Estimated by a model fitted to DFT

Within ML-r2SCAN, interstitial Be in charge state +2 in Y3Al5O12 (garnet) is found to have an activation energy for migration of 0.9 eV. Mo_i(+2) in GaP in F-43m (zinc-blende) was studied in ML-predicted r2SCAN, where its kinetic barrier to long-range diffusion equals 1.31 eV. The -3 state of vacancy-mediated Cd_Al (V_Al partner) in Al2O3 in C2/m (θ-phase) was studied in ML-r2SCAN, where its migration enthalpy equals 2.47 eV. Within ML-estimated r2SCAN, substitutional W on the Y sublattice diffusing with a Y vacancy in the -2 charge state in rhombohedral YOF is found to have a migration energy of 3.52 eV. Within ML-predicted r2SCAN, interstitially diffusing In in charge state +3 in ZrO2 (tetragonal) is found to have a kinetic barrier to long-range diffusion of 2.1 eV. Within ML-r2SCAN, Sn_int carrying total charge +2 in YF3 in Pnma (orthorhombic) is found to have a migration enthalpy of 1.38 eV. Within ML-estimated r2SCAN, vacancy-mediated cadmium diffusion in W in Im-3m (bcc, on W's site, paired with a vacancy of W) is found to have a migration energy of 2.1 eV. Be migration by the vacancy mechanism in TiO2 in I41/amd (anatase, on Ti's site, paired with a vacancy of Ti, charge -6) was studied in ML-r2SCAN, where its migration energy equals 1.93 eV. Within surrogate r2SCAN, Ti interstitial carrying total charge +2 in ZnSe in F-43m (zinc-blende) is found to have a migration barrier of 1.21 eV. Within ML-predicted r2SCAN, the +1 state of S interstitial in SiGe (ordered zinc-blende) is found to have a migration energy of 1.3 eV. Ge_int in charge state +2 in HfSiO4 (zircon-type) was studied in ML-estimated HSE06, where its migration barrier equals 0.8 eV. The +3 state of P(i) in monoclinic HfO2 was studied in ML-estimated r2SCAN, where its diffusion barrier equals 2.55 eV. Within ML-estimated r2SCAN, the interstitial Cr atom in the +2 charge state in cubic BN is found to have a migration barrier of 2.57 eV. The As_Si-V_Si pair in fluorite-type CoSi2 was studied in ML-r2SCAN, where its kinetic barrier to long-range diffusion equals 1.99 eV. Within ML-estimated r2SCAN, Ta_Si–V_Si pair carrying total charge -1 in SiC in P63mc (4H) is found to have a diffusion barrier of 4.26 eV. Within ML-predicted HSE06, O-site I with an adjacent O vacancy [-1] in quartz-type GeO2 is found to have a rate-limiting migration barrier of 3.98 eV. Within ML-r2SCAN, the +1 state of Hf interstitial in Cu2O (cuprite) is found to have a migration enthalpy of 0.78 eV. As(i) carrying total charge +1 in HfZrO4 in Pc (ordered ferroelectric) was studied in surrogate HSE06, where its migration barrier equals 1.22 eV. Within ML-r2SCAN, C substituting P and migrating via a P vacancy [+2] in InP (zinc-blende) is found to have a migration enthalpy of 2.18 eV. Within estimated r2SCAN, the +2 state of Te(O) diffusing via V(O) in bixbyite Y2O3 is found to have a migration barrier of 2.47 eV. B_Ga with a neighbouring V_Ga, q = 0 in GaSb (zinc-blende) was studied in estimated r2SCAN, where its kinetic barrier to long-range diffusion equals 2.14 eV. Se_int with charge +2 in BeO in P63mc (wurtzite) was studied in ML-r2SCAN, where its activation energy for migration equals 1.94 eV. Interstitial P in the 0 charge state in SiO2 in P3221 (α-quartz) was studied in surrogate r2SCAN, where its migration barrier equals 0.99 eV. Within ML-r2SCAN, I hopping via vacancies in ZrSiO4 in I41/amd (zircon-type, on O's site, paired with a vacancy of O, charge +1) is found to have a migration barrier of 4.15 eV. Migration of interstitial tantalum in SnO in P4/nmm (tetragonal, charge +3) was studied in ML-r2SCAN, where its long-range migration barrier equals 1.16 eV. Within ML-estimated r2SCAN, Cr in interstitial configuration in charge state +2 in WSe2 in P63/mmc (bulk 2H) is found to have a diffusion barrier of 1.12 eV. Interstitial Mn diffusion in Si3N4 in P63/m (β-phase, charge +1) was studied in ML-estimated HSE06, where its hopping barrier for long-range diffusion equals 0.21 eV. Nb_C + V_C complex [-1] in diamond was studied in ML-r2SCAN, where its migration barrier equals 9.27 eV. Within estimated r2SCAN, vacancy-mediated Ge_Sn (V_Sn partner) with charge -4 in SnO2 (rutile) is found to have a migration barrier of 2.41 eV. Within surrogate HSE06, the +2 state of Ag in interstitial configuration in MgO (rock-salt) is found to have a diffusion barrier of 1.19 eV. Within surrogate r2SCAN, Co interstitial in the +1 charge state in CdTe (zinc-blende) is found to have a migration energy of 0.5 eV. Ni on interstitial sites with charge +1 in BAs in F-43m (zinc-blende) was studied in estimated r2SCAN, where its hopping barrier for long-range diffusion equals 1.1 eV.